# Values estimated by a neural network for real and hypothetical materials (not first-principles results)

formula, space group, theory, max. coupling kt² [%]
MnBeSe2, Pna21, ML-r²SCAN, 0.19
TeMoO6, Amm2, ML-r²SCAN, 0.90
Ag6NbVS8, #36, ML-r²SCAN+rVV10 and r²SCAN, 0.30
Mn2Zn4Ni9SnS6O21, #146, ML-r²SCAN+U and HSE06, 0.45
ZnMnHfO4, #91, ML-r²SCAN+U and HSE06, 0.05
ScAlN2, Pmc21, ML-r²SCAN, 28.74
Te2SO7, Pmn21, ML-r²SCAN+rVV10 and r²SCAN, 16.61
Ta3Ti5As3O13, #109, ML-PBEsol+U, 2.34
AgMg2AlS4, #121, ML-r²SCAN+rVV10 and r²SCAN, 1.59
Sc5Pa5Ti4Si6O40, #119, ML-r²SCAN, 0.19
AsOF, #9, ML-r²SCAN+rVV10 and r²SCAN, 20.77
Ag3TaTe4, #215, ML-r²SCAN+rVV10 and r²SCAN, 0.53
Cd(OH)F, #19, ML-r²SCAN, 0.41
TbNiP, #216, ML-r²SCAN, 1.59
VOF3, P212121, ML-r²SCAN, 1.81
LiCrTiS4, #8, ML-r²SCAN and PBEsol+U, 1.84
CeGe3O8, P1, ML-r²SCAN, 5.41
LaRhTaO6, #149, ML-PBEsol+U, 0.23
CaAs, P-62m, ML-r²SCAN+rVV10 and r²SCAN, 0.03
HgNiSe2, #122, ML-r²SCAN, 0.49
Li3SbS4, Pmn21, ML-r²SCAN, 3.18
NaSm3GeS7, P63, ML-r²SCAN, 13.78
MgHgS2, P-4m2, ML-r²SCAN, 2.50
Mg5Al2Te8, #119, ML-r²SCAN+rVV10 and r²SCAN, 0.34
NaTi2SbO6, #146, ML-r²SCAN and HSE06, 15.61
RaSi6ON8, #44, ML-r²SCAN, 2.06
RbMg(CO3)F, #189, ML-r²SCAN, 0.08
K3VOS3, #36, ML-r²SCAN, 1.37
ordered In0.75Ga0.25P, #215, ML-r²SCAN, 0.00
Tb4NS3Cl3, #186, ML-r²SCAN, 0.17
AgMg2GaTe4, #121, ML-r²SCAN+rVV10 and r²SCAN, 0.21
AgIn3P2Te2, P-4m2, ML-r²SCAN+rVV10 and r²SCAN, 0.07